Crystal & Space group & Functional & ε(0) \\
\hline
gamma-AlO(OH) & Cmc21 & ML-r2SCAN and r2SCAN+rVV10 & 7.2 \\
KTl(CN)4 & I41/a & ML-r2SCANh & 4.61 \\
Li2CoNiO4 & C2/m & ML-r2SCAN+U and HSE06 & 12.8 \\
CsRbCu2Bi2S6 & Imm2 & ML-DFT (r2SCAN) & 26.1 \\
Li2MgGeS4 & I-4 & ML-r2SCAN and r2SCAN+rVV10 & 6.8 \\
CsPrO2 & R-3m & ML-r2SCANh & 20.8 \\
CaPdF6 & R-3 & ML-DFT (r2SCAN) & 5.09 \\
MgWO3 & Pmn21 & ML-DFT (r2SCAN) & 17.8 \\
LaNaWO3·3H2O & P31c & ML-DFT (r2SCAN) & 9.1 \\
SrPt4As6 & C2/c & ML-DFT (r2SCAN) & 26.0 \\
Al31WO48 & R3 & ML-DFT (r2SCAN) & 10.0 \\
InSiS3 & P-31m & ML-r2SCAN and r2SCAN+rVV10 & 10.9 \\
CsZr2(AsO4)3 & R-3c & ML-DFT (r2SCAN) & 10.8 \\
C15H13NO & Cc & ML-r2SCAN and r2SCAN+rVV10 & 3.82 \\
Cu2C5O5·2H2O & C2/c & ML-r2SCAN and r2SCAN+rVV10 & 5.70 \\
NiIrF6 & R-3 & ML-r2SCAN and HSE06 & 4.92 \\
Rb2Al2O(VO4)2 & P-1 & ML-DFT (r2SCAN) & 6.28 \\
Rb3Mg2Cl7 & I4/mmm & ML-r2SCAN and r2SCAN+rVV10 & 6.7 \\
MgGa4O8 & C2/m & ML-r2SCAN, with HSE06's ε∞ & 9.8 \\
SmBi2O4At & Fmm2 & ML-DFT (r2SCAN) & 32.4 \\
BaCuInS3 & Cmcm & ML-r2SCAN and r2SCAN+rVV10 & 19.6 \\
AgIn4BSe8 & P-42m & ML-r2SCAN and r2SCAN+rVV10 & 11.3 \\
Mo2Si4O7(SO4)4 & P-1 & ML-r2SCAN+U and HSE06 & 5.48 \\
Pd(PO4)F & P-1 & ML-r2SCAN+U and HSE06 & 8.5 \\
NaBeAs & P4/nmm & ML-DFT (r2SCAN) & 12.4 \\
ZnCd4O5 & I-4 & ML-DFT (r2SCAN) & 12.5 \\
Cu2FeGeS4 & Pmn21 & ML-r2SCAN, with PBEsol+U's ε∞ & 11.6 \\
TiCo4GaO8 & F-43m & ML-DFT (r2SCAN) & 11.5 \\
RbHfO(OH)3 & R-3 & ML-r2SCAN+rVV10 & 8.3 \\
PtGeAs & Pbca & ML-r2SCAN and r2SCAN+rVV10 & 33.1 \\
Cu2CdSiSe2S2 & C2 & ML-DFT (r2SCAN) & 10.3 \\
Cs2SnTeO6 & P21/c & ML-DFT (r2SCAN) & 12.9 \\